# Properties predicted by machine learning for real and hypothetical materials (not calculations)

[ML-r2SCAN] Sc6Ni3Bi2Te3P2 (space group C2/m): modulus of rigidity (G) = 45.2 GPa
[ML-r2SCAN] monoclinic GeO₃S (space group C2/c, monoclinic): modulus of rigidity (G) = 10.7 GPa
[ML-r2SCAN] orthorhombic As₄BeGd₂O₁₅Sr (space group Pnnm, orthorhombic): modulus of rigidity (G) = 40.9 GPa
[ML-r2SCAN] tetragonal Ag₃Al₆Ga₄LiRu₈ (space group I4/mmm, tetragonal): modulus of rigidity (G) = 77 GPa
[ML-r2SCAN+rVV10] monoclinic AuBr₂₂Cl₂Cs₉Ge₄ (space group C2, monoclinic): modulus of rigidity (G) = 5.1 GPa
[ML-r2SCAN] tetragonal Ga₅Rh₄ (space group I4/mmm, tetragonal): modulus of rigidity (G) = 65 GPa
[ML-r2SCAN+D4] monoclinic Te₄Th (space group P2₁/m, monoclinic): modulus of rigidity (G) = 10.5 GPa
[ML-r2SCAN] orthorhombic Al₅SbTi₂V₄ (space group Immm, orthorhombic): modulus of rigidity (G) = 77 GPa
[ML-r2SCAN+rVV10] triclinic AgLiSe₄Y₂ (space group P1, triclinic): modulus of rigidity (G) = 27.1 GPa
[ML-r2SCAN] monoclinic CaPdSr₂ (space group P2₁/m, monoclinic): modulus of rigidity (G) = 11.0 GPa
[ML-r2SCAN] hexagonal Mg₂Mo₃O₈ (space group P6₃mc, hexagonal): modulus of rigidity (G) = 79 GPa
[ML-r2SCAN] hexagonal CHf₅Sn₃ (space group P6₃/mcm, hexagonal): modulus of rigidity (G) = 79 GPa